# Machine-learning estimates for materials that may not exist

[ML-r2SCAN] Cs2PaF7 (C2/c, monoclinic): hole mass = 18.3 m_e
[ML-r²SCAN+rVV10] Cs2KTlCl4 (P2/m, monoclinic): hole mass = 3.09 m_e
[ML-r2SCAN] NaPt(SeO4)2 (P-1, triclinic): hole mass = 5.4 m_e
[ML-r2SCAN] ZnCu3Pt4O12 (Im-3, cubic): hole mass = 2.62 m_e
[ML-r²SCAN+rVV10] CaMgSbBr (P63mc, hexagonal): hole mass = 0.77 m_e
[ML-r²SCAN+rVV10] C7H6N2O8 (C2, monoclinic): hole mass = 7.4 m_e
[ML-r2SCAN] Pb2CrO4(SeO3) (P21/c): hole mass = 4.1 m_e
[ML-r2SCAN] La2O2S (P63/mmc, hexagonal): hole mass = 1.65 m_e
[ML-r²SCAN+U+rVV10] KYCoBr6 (R3m, rhombohedral): hole mass = 3.9 m_e
[ML-r2SCAN] NaLu4AuO8 (Cmmm, orthorhombic): hole mass = 2.22 m_e
[ML-r²SCAN+rVV10] BaGdAgSeS2 (Cmcm, orthorhombic): hole mass = 0.85 m_e
[ML-r²SCAN+U] KCo(HCO2)3 (C2/c, monoclinic): hole mass = 8.6 m_e
[ML-r2SCAN] HgZnF4 (P21/c): hole mass = 2.91 m_e
[ML-r²SCAN+rVV10] K2PuBr2H4 (C2/m, monoclinic): hole mass = 7.4 m_e
[ML-r²SCAN+rVV10] C10H24BrN2NaO5 (C2): hole mass = 14.8 m_e
[ML-r²SCAN+U] Ca2ScWO6 (P21/c, monoclinic): hole mass = 4.7 m_e
[ML-r2SCAN] NaTlF3 (Pmmn): hole mass = 2.96 m_e
[ML-r²SCAN+rVV10] CsAg2CuS2 (C2/m, monoclinic): hole mass = 0.72 m_e
[ML-r²SCAN+rVV10] C10H21ClN2O (P21): hole mass = 12.4 m_e
[ML-r²SCAN+rVV10] Ag4SrCd3Cl12 (Im-3m): hole mass = 1.47 m_e
[ML-r2SCAN] Gd5Lu3O12 (I212121, orthorhombic): hole mass = 5.7 m_e
[ML-r²SCAN+U] Na2Sc(SeO4)2·2H2O (P-1, triclinic): hole mass = 10.9 m_e
[ML-r²SCAN+rVV10] La3Y2Tl5Te5O5 (P21): hole mass = 0.45 m_e
[ML-r²SCAN+U] CaNiVO(RuO4)2 (Pnma, orthorhombic): hole mass = 4.2 m_e